Estimates for ideal, clean interfaces

{"compound": "Pm-3m FeCo(110) on a P6_3/mmc MnSb(10-10) substrate", "method": "surrogate r2SCAN+rVV10", "work of separation W_sep [J/m²]": 2.94}